Machine-learning estimates, not calculations

We ran surrogate r²SCAN+rVV10 on the Pd₂B(101)/V₂GaC(0001) interface and found that its work of separation (WoS) is 4.74 J m-2.

When the Tl(101̄0)/VB(111) interface is calculated with surrogate r²SCAN+rVV10, the work of separation (WoS) is 1.62 J m-2.

We ran surrogate r²SCAN+rVV10 on Zr(0001) on HfGeO4(112) (scheelite structure) (remark: this method failed a lab check: a work of adhesion's change between two substrates) and found that its interfacial cleavage energy is 3.46 J m-2.

When the PtGe₂(010)/NbAu₂(101̄1) interface is calculated with surrogate r²SCAN+rVV10, the work of separation (WoS) is 2.5 J m-2.

We ran surrogate r²SCAN+rVV10 on Fm-3m Ir(100) on Cmcm MgTi2O5(001) (remark: this method failed a lab check: work of separation) and found that its work of separation (WoS) is 1.48 J m-2.

When the Ni(110)/Gd₃GaO₆(110) interface is calculated with surrogate r²SCAN+rVV10 (remark: this method failed a lab check: work of separation), the work of separation (WoS) is 1.56 J m-2.

We ran surrogate r²SCAN+rVV10 on the CuAu(110)/Al(110) interface and found that its work of separation (WoS) is 2.65 J m-2.

When the YH₂(111)/Cu₃Ge(001) interface is calculated with surrogate r²SCAN+rVV10, the work of separation (WoS) is 1.84 J m-2.

When the InAs(110)/TiPtGe(110) interface is calculated with surrogate r²SCAN+rVV10, the work of separation (WoS) is 2.36 J m-2.

When the HfSe₃(001)/AlP(100) interface is calculated with surrogate r²SCAN+rVV10, the work of separation (WoS) is 0.38 J m-2.

When the Pt₂B(0001)/NiSi(111) interface is calculated with surrogate r²SCAN+rVV10, the work of separation (WoS) is 3.56 J m-2.

We ran surrogate r²SCAN+rVV10 on Cmcm YGe3(010) on I4/mmm ZrH2(101) and found that its work of separation (WoS) is 2.18 J m-2.

We ran surrogate r²SCAN+rVV10 on Pm-3m PrB6(111) on Fm-3m NaBr(100) (remark: this method failed a lab check: work of separation) and found that its work of separation (WoS) is 0.34 J m-2.

We ran surrogate r²SCAN+rVV10 on Pm-3m TbZn(110) on R-3m RbHoS2(10-14) (remark: this method failed a lab check: work of separation) and found that its work of separation (WoS) is 1.29 J m-2.

We ran surrogate r²SCAN+rVV10 on Fm-3m AgBr(111) on C2/m AlNbO4(001) and found that its work of separation (WoS) is 0.34 J m-2.

When the NbGe₂(101̄0)/MoSe₂(0001) interface is calculated with surrogate r²SCAN+rVV10 (remark: this method failed a lab check: work of separation), the work of separation (WoS) is 0.78 J m-2.